# Properties predicted by machine learning (not first-principles results)

We ran ML-r²SCAN on Fe5PtRh4 (space group P4/mmm, tetragonal) and found that its formation energy is -0.22 eV/atom.
We ran ML-r2SCANh on Al5NaO12Si2 (space group Pbam, orthorhombic) and found that its electronic permittivity is 2.77.
We ran ML-r2SCAN+rVV10 on orthorhombic GeS(100) covered by orthorhombic Bi2S3(100) (remark: this method failed a lab check) and found that its work of separation is 0.31 J/m².
When the In0.75Ga0.25As0.4375P0.5625/In0.375Al0.625As0.9375P0.0625 heterojunction, pseudomorphic on Ge(110) is calculated with ML-HSE06 with spin–orbit coupling (remark: this method failed a lab check), the hole barrier from the first layer into the second is 0.16 eV.
When carbon at the oxygen position in Ba3N8O6P6 (space group P-3, trigonal) is calculated with ML-HSE (remark: further charges may be stable), the transition level above valence band (+1/0) is 1.43 eV.
We ran ML-r2SCAN+rVV10 with HSE06 band edges on a film of Ag(001) on BaWO4(001) and found that its electron barrier is 1.94 eV.
We ran ML-r2SCAN and r2SCAN+rVV10 on Sr2Ca2As2O (space group P2/c) and found that its electronic permittivity is 6.65.
When a film of RuAl(110) on corundum-type In2O3(01−12) is calculated with ML-r2SCAN+rVV10 with HSE06 band edges, the electron barrier is -0.39 eV.
When Sc3In3N2O2F20 (space group P-1) is calculated with ML-r²SCAN, the mean electron effective mass is 33 m_e.
When the Sr0.5Ca0.5ZrO3/PbZr0.75Sn0.25O3 heterojunction, pseudomorphic on SrTiO3(001) is calculated with an ML model of a dielectric-dependent hybrid with spin–orbit coupling (remark: this method failed a lab check), the electron barrier from the first layer into the second is -1.74 eV.
When TlMn5Cl12 (space group C2/m) is calculated with ML-r2SCAN+U+rVV10, the hole mass is 6.2 m_e.
When FeRhF6 (space group R-3) (at 300 K) is calculated with ML-r²SCAN, the isotopically pure lattice thermal conductivity is 13.6 W/(m K).